At the ML-r2SCAN level, a crystalline Zr₃Mo gate electrode on a-HfO₂ (remark: a learned potential made the glass) shows an unrelaxed work of separation of 3.67 J/m2. At the ML-r2SCAN level, a La₃W gate electrode on a-HfO₂, with 2 interfacial O atoms per nm² (remark: a learned potential made the glass) shows an unrelaxed work of separation of 3.26 J/m2. According to ML-r2SCAN, Cu3Pt on amorphous HfSiO4 (remark: a learned potential made the glass) has an unrelaxed work of separation of 0.86 J/m2. According to ML-r2SCAN, Be3Hf on amorphous Al2O3 with 4.5 O/nm² between them (remark: a learned potential made the glass) has an unrelaxed work of separation of 2.71 J/m2. According to ML-r2SCAN, a HfCa gate electrode on a-HfO₂ (remark: a learned potential made the glass) has an unrelaxed work of separation of 2.96 J/m2. At the ML-r2SCAN level, an IrCr gate electrode on a-Al₂O₃ (remark: a learned potential made the glass) shows an unrelaxed work of separation of 2.08 J/m2. According to ML-r2SCAN, an AlCd gate electrode on a-Al₂O₃ (remark: a learned potential made the glass) has an unrelaxed work of separation of 1.13 J/m2. At the ML-r2SCAN level, a crystalline Tc₃Mo gate electrode on a-Al₂O₃, with 2 interfacial O atoms per nm² (remark: a learned potential made the glass) shows an unrelaxed work of separation of 1.89 J/m2. According to ML-r2SCAN, IrZn on amorphous ZrO2 with 7 O/nm² between them (remark: a learned potential made the glass) has an unrelaxed work of separation of 2.94 J/m2. At the ML-r2SCAN level, AlHf on amorphous Al2O3 (remark: a learned potential made the glass) shows an unrelaxed work of separation of 2.22 J/m2. According to ML-r2SCAN, a Pd₃W gate electrode on a-HfO₂ (remark: a learned potential made the glass) has an unrelaxed work of separation of 1.25 J/m2. At the ML-r2SCAN level, an AuTc gate electrode on a-ZrO₂, with 4.5 interfacial O atoms per nm² (remark: a learned potential made the glass) shows an unrelaxed work of separation of 2.52 J/m2. At the ML-r2SCAN level, a crystalline Ti₃Zn gate electrode on a-SiO₂ (remark: a learned potential made the glass) shows an unrelaxed work of separation of 2.94 J/m2. According to ML-r2SCAN, a crystalline Mo₃Pt gate electrode on a-HfO₂, with 7 interfacial O atoms per nm² (remark: a learned potential made the glass) has an unrelaxed work of separation of 2.66 J/m2. According to ML-r2SCAN, crystalline NbCaN2 on amorphous ZrO2 (remark: a learned potential made the glass) has an unrelaxed work of separation of 2.39 J/m2. At the ML-r2SCAN level, a crystalline Hf₃Tl gate electrode on a-ZrO₂, with 4.5 interfacial O atoms per nm² (remark: a learned potential made the glass) shows an unrelaxed work of separation of 3.96 J/m2.